Estimates for ideal, clean interfaces

ZrS(001)/BaTe₃(001) interface / estimated r2SCAN+rVV10 (remark: this method failed a lab check: work of separation) / work of separation W_sep 0.48 J/m^2
LuMg(100)/YPt₃(100) interface / estimated r2SCAN+rVV10 / work of separation W_sep 5.05 J/m^2
ScAl₃(111)/Cu₃Ge(100) interface / estimated r2SCAN+rVV10 / work of separation W_sep 2.56 J/m^2
rhombohedral CuAlO₂(01-12)/AlAs(100) interface / estimated r2SCAN+rVV10 / work of separation W_sep 1.15 J/m^2
Pd(001)/ZnAl₂O₄(001) stack / estimated r2SCAN+rVV10 (remark: this method failed a lab check: a work of adhesion's change between two substrates) / work of separation W_sep 1.2 J/m^2
NiF₂(100)/Ta₂O₅(110) interface / estimated r2SCAN+rVV10 / work of separation W_sep 0.96 J/m^2
CoAl(100)/LuPd(111) interface / estimated r2SCAN+rVV10 / work of separation W_sep 4.01 J/m^2
Ti(10-10)/InN(11-20) interface / estimated r2SCAN+rVV10 (remark: this method failed a lab check: work of separation) / work of separation W_sep 4.5 J/m^2
Be(10-10)/Nb₅Se₄(100) interface / estimated r2SCAN+rVV10 / work of separation W_sep 0.97 J/m^2
Mo₃B₂(100)/NdZn(110) interface / estimated r2SCAN+rVV10 / work of separation W_sep 3.49 J/m^2
Im-3m Nb(110) on I4/mmm Sr2TiO4(110) / estimated r2SCAN+rVV10 (remark: this method failed a lab check: work of separation) / work of separation W_sep 1.7 J/m^2
Rh₂P(110)/V₆Si₅(011) interface / estimated r2SCAN+rVV10 / work of separation W_sep 3.42 J/m^2
Pm-3m YMg(100) on Cmmm Ta5B6(010) / estimated r2SCAN+rVV10 / work of separation W_sep 3.63 J/m^2
TlBiS₂(10-14)/BaSnO₃(110) interface / estimated r2SCAN+rVV10 / work of separation W_sep 0.95 J/m^2
Os(0001) on Ta3N5(011) (pseudobrookite structure) / estimated r2SCAN+rVV10 (remark: this method failed its lab check) / work of separation W_sep 2.03 J/m^2
Fm-3m Ca(111) on Pm-3m ScRh3(110) / estimated r2SCAN+rVV10 / work of separation W_sep 3 J/m^2
Ni(111)/NiAl(111) interface / estimated r2SCAN+rVV10 / work of separation W_sep 4.05 J/m^2
Ca(111)/RbSmS₂(11-20) interface / estimated r2SCAN+rVV10 (remark: this method failed a lab check: work of separation) / work of separation W_sep 1.15 J/m^2
ScSi(010)/SmSF(001) interface / estimated r2SCAN+rVV10 (remark: this method failed a lab check: work of separation) / work of separation W_sep 1.38 J/m^2
HfB₁₂(100)/Cd₂GeAs₄(001) interface / estimated r2SCAN+rVV10 (remark: this method failed a lab check: work of separation) / work of separation W_sep 1.81 J/m^2
Pm-3m TbMg(100) on P63/mmc Hf(10-10) / estimated r2SCAN+rVV10 / work of separation W_sep 2.69 J/m^2
TiTc(100)/Hf₂Si(001) interface / estimated r2SCAN+rVV10 / work of separation W_sep 5.09 J/m^2
PdCoO₂(01-12)/TaNi₃(100) interface / estimated r2SCAN+rVV10 / work of separation W_sep 3.15 J/m^2
Pd₃S(110)/NiSi₂(110) interface / estimated r2SCAN+rVV10 / work of separation W_sep 2.76 J/m^2
Tl(0001)/BaF₂(110) stack / estimated r2SCAN+rVV10 (remark: this method failed a lab check: a work of adhesion's change between two substrates) / work of separation W_sep 0.33 J/m^2
VIr₃(111)/CaAg(010) interface / estimated r2SCAN+rVV10 / work of separation W_sep 2.67 J/m^2
Li₃PO₄(100)/TlF₃(010) interface / estimated r2SCAN+rVV10 / work of separation W_sep 0.82 J/m^2
ScAl₃(100)/BaWO₄(001) interface / estimated r2SCAN+rVV10 (remark: this method failed a lab check: work of separation) / work of separation W_sep 1.06 J/m^2
TaB₂(10-11)/Cu₃Sn(001) interface / estimated r2SCAN+rVV10 / work of separation W_sep 2.01 J/m^2
P6/mmm MgB2(10-10) on P-31c Ti3O(0001) / estimated r2SCAN+rVV10 / work of separation W_sep 6.1 J/m^2
WB₂(10-12)/Nb₂C(201) interface / estimated r2SCAN+rVV10 / work of separation W_sep 5.28 J/m^2
NaCl(110)/AlGaAs₂(100) [zincblende (110)] interface / estimated r2SCAN+rVV10 / work of separation W_sep 0.87 J/m^2